Output of a DFT surrogate (not simulated directly):

monoclinic Mg₃(Ge₄O₄)₂(OH)₂ (space group C2/m) | ML-r2SCAN+rVV10 | gap slope with pressure: -105 meV/GPa
K6SrBiBr11 (space group Fm-3m) | ML-r2SCAN+rVV10 shifted to the HSE06 gap | direct absorption at 589 nm: 0.0 per μm
tetragonal Mg₄BeSe₄S (space group I4̄) | ML-r2SCAN+rVV10 | vibrational free energy (200 K): 23.9 meV/atom
Sc3ZrIr4 (space group R-3m) | ML-DFT-r2SCAN | reflectance (650 nm): 57.3 %
CaZn7O8 (space group P3m1) | ML-DFT-r2SCAN | electron mass (in the ab plane): 0.248 m_e
ScH2Br3 (space group P63/mmc) | ML-r2SCAN+rVV10 | electron mass (in the ab plane): 2.71 m_e
triclinic La₃NiSiS₇ (space group P1̄) | ML-r2SCAN shifted to the HSE06 gap | estimated onset above band gap: 0.145 eV
monoclinic CaLa₂TiP₄ (space group P2/m) | ML-DFT-r2SCAN | cohesive energy with spin-orbit coupling: 5.02 eV/atom
tetragonal BaSr₃SnAs₄ (space group P4₂/nmc) | ML-r2SCAN+rVV10 and r2SCAN | electron polaron mass: 0.51 m_e
orthorhombic Rb₁₂Gd₂Zn₃Br₂₄ (space group Pnma) | ML-r2SCAN+rVV10 shifted to the HSE06 gap | birefringence at long wavelengths: 0.0051
La2MgIr4Y3 (space group P-4m2) | ML-DFT-r2SCAN | elastic constant (C33): 131 GPa
MgGeN₂(120) (Pna2₁) on Ba₂OTe(001) (P4/nmm) | ML-r2SCAN+rVV10 | interface dipole: 1.09 eV